Crystal & Symmetry & Case & Theory & Remark & Result \\
\hline
Rh2CrK3Se6 & C2/m & - & ML-HSE06 & - & estimated electronic band gap 1.72 eV \\
interface of Sr0.5Pb0.5TiO3 with BaTiO3, coherently strained to (001)-oriented LSAT & - & - & an ML model of a dielectric-dependent hybrid + SOC & this method failed a lab check & valence-band offset (Sr0.5Pb0.5TiO3 minus BaTiO3) 0.98 eV \\
Tl2Ca2O5 & Ima2 & neutral missing Tl atom, in the thallium-rich limit & ML-r2SCAN & - & formation energy 4.25 eV \\
Sr2CrF6 & P4/mbm & at 300 K & ML-r2SCAN+U & - & phonon thermal conductivity of the isotopically pure crystal 2.00 W m⁻¹ K⁻¹ \\
LaBr2 (lanthanum dibromide) & Pnma & absolute temperature 300 K & ML-r2SCAN & - & phonon thermal conductivity of the isotopically pure crystal 1.56 W m⁻¹ K⁻¹ \\
ZnGe3Se4 & P-43m & Zn-on-Se antisite defect & ML-HSE06 & further charges may be stable & (+/0) defect level above the top of the valence band 0.50 eV \\
Cu3CsSe2(01-12) surface & P-3m1 & from the bulk band edges & ML-r2SCAN+rVV10 & - & VBM depth below vacuum 4.32 eV \\
Fd-3m TiW(100) [bcc (100)] on Pna21 CdP2(100) & - & - & ML-r2SCAN+rVV10 with HSE06 band edges & this method failed a lab check & electron injection barrier 0.95 eV \\